{"formula": "orthorhombic Be2 N3 V1", "sg": "Cmc21", "xc": "ML-DFT (r2SCAN)", "average lattice thermal conductivity κ_L at room temperature without isotope scattering (Boltzmann transport equation, r2SCAN) [W/m·K]": 50}